ML-r2SCAN with HSE06 band edges predicts that the Li_i defect in LuNaTe2 (R-3m) (remark: further charges may be stable) has a transition level above valence band (+1/0) of 1.85 eV.
ML-r2SCAN with HSE06 band edges gives the F_i defect in barium chloride fluoride (BaClF) (P4/nmm) (remark: further charges may be stable) a transition level above valence band (+1/0) of 1.40 eV.
ML-DFT-HSE06 predicts that the Cl_O defect in GaYO3 (Pnma) (remark: further charges may be stable) has a transition level above valence band (+1/0) of 5.74 eV.
ML-DD-RSH-CAM gives the F_O defect in niobium(V) oxide (Nb2O5) (C2/m) (remark: further charges may be stable) a transition level above valence band (+1/0) of 4.24 eV.
ML-DFT-HSE06 gives the V_Ni defect in Ni3K2S4 (Fddd) (remark: further charges may be stable) a transition level above valence band (+1/0) of 0.25 eV.
ML-DFT-HSE06 predicts that the Bi_Ga defect in GaBiSr2S5 (Cmc2_1) (remark: further charges may be stable) has a transition level above valence band (+1/0) of 0.34 eV.
ML-r2SCAN with HSE06 band edges predicts that the La_K defect in IrK3Rb2O6 (C2/m) (remark: further charges may be stable) has a transition level above valence band (+1/0) of 1.38 eV.
ML-r2SCAN+rVV10 with HSE06 band edges gives the Se_Sb defect in Ba5Sb4 (Cmce) (remark: further charges may be stable) a transition level above valence band (+1/0) of 0.38 eV.